Rough figures, taken from calculations and perturbed at random

crystal	space group	system	functional	result
beta-trisilicon tetranitride	P6$_3$/m, hexagonal	(B$_{\mathrm{Si}}$ + Ti$_{\mathrm{Si}}$) complex	approximate hybrid DFT (HSE06)	binding energy of the complex for B$_{\mathrm{Si}}^{-}$ + Ti$_{\mathrm{Si}}^{0}$ → (B$_{\mathrm{Si}}$–Ti$_{\mathrm{Si}}$)$^{-}$ (positive = bound) 0.08 eV
c-boron nitride	-	(Mg$_{\mathrm{B}}$ + H$_{\mathrm{i}}$) complex	approximate hybrid DFT (HSE06)	binding energy of the complex for neutral pair from neutral constituents (positive = bound) 4.97 eV